Estimates, from a fitted model

For each compound: ML-estimated heat of formation [eV/atom]; ML-estimated modulus of elasticity [GPa]; ML-estimated Debye characteristic temperature [kelvins]; ML-estimated volume per atom [Å³]
tetragonal TbBrO (P4/nmm) | -3.27 70 241 20.0
Tl3Hf8 | -0.17 137 218 21.7
Ag8SiSe6 | -0.23 33.9 151 21.9
Ho5Se7 | -2.10 80 228 25.5
Al4Pb | 0.05 57 244 20.3
F2O2RbV | -2.72 40.7 271 15.92
Al2(SeO3)3 (aluminum selenite) | -1.81 57 337 13.44
BaMn2O5 | -2.35 135 412 12.75
Y5In3 | -0.54 74 221 28.6
Zr0.9Ba0.1O2 | -3.77 214 530 12.37
RbIBr2 (rubidium dibromoiodide) | -1.12 12.3 108 37.8
Ba2TaN3 | -1.28 84 249 19.90
Ti0.79Al0.21 | -0.20 138 460 16.94
Ga0.95Al0.05H3 | 0.14 20.8 271 12.63
Ca0.75K0.25O2 | -1.95 87 443 13.37
Tm3Co5O12 | -2.37 239 503 10.48
Cu3Co | 0.07 151 360 11.63
Ca2HgN2 | -0.67 106 329 17.51
Mo0.43Pt1.57 | -0.21 301 299 14.94
Cs2H2SeO5 | -1.42 19.4 172 18.36
ZrMnO4 | -2.83 271 624 10.46
Mg2Zn6Si3Se14 | -0.86 61 253 23.4
tetragonal CsAl3 (I-4m2) | -0.10 53 269 27.7
CaLi4SeO6 | -2.18 106 545 10.54
CeO (cerium monoxide) | -3.16 182 386 16.16